Surrogate-model predictions

crystal & method & remark & work of separation [J/m²] \\
\hline
ilmenite-type CaSnO3(01-12) with a rhombohedral Ni3Se2(01-12) overlayer & ML-predicted r2SCAN+rVV10 & this method failed a lab check: work of separation & 0.5 \\
cubic YSb(100) with a cubic CoSi2(111) overlayer & ML-predicted r2SCAN+rVV10 & - & 1.4 \\
rhombohedral CuAlO2(01-12) with a tetragonal AlInAs2(100) [zincblende (110)] overlayer & ML-predicted r2SCAN+rVV10 & - & 1.1 \\
hexagonal PbI2(0001) with a fluorite-type PrH2(110) overlayer & ML-predicted r2SCAN+rVV10 & this method failed a lab check: work of separation & 0.5 \\
orthorhombic Na2PtO2(010) with an orthorhombic Zr3AlN(001) overlayer & ML-predicted r2SCAN+rVV10 & this method failed a lab check: work of separation & 1.7 \\
trigonal HfTe2(0001) with a tetragonal Y2BiO2(001) overlayer & ML-predicted r2SCAN+rVV10 & - & 1.7 \\
Im-3m V(110) on Pbam Bi2Al4O9(100) & ML-predicted r2SCAN+rVV10 & this method failed a lab check: work of separation & 0.5 \\
Im-3m Cs(100) on Fd-3m YPt2(100) & ML-predicted r2SCAN+rVV10 & - & 1.2 \\
cubic V3Si(111) with a monoclinic TaTe2(20-1) overlayer & ML-predicted r2SCAN+rVV10 & - & 2.4 \\
film of Ga(010) on wurtzite-type GaN(10−10) & ML-predicted r2SCAN+rVV10 & this method failed its lab check & 2 \\
cubic CaS(100) with a C15 YPt2(100) overlayer & ML-predicted r2SCAN+rVV10 & this method failed a lab check: work of separation & 1.1 \\
orthorhombic NbB(010) with a hexagonal PtSn(10-10) overlayer & ML-predicted r2SCAN+rVV10 & - & 3.2 \\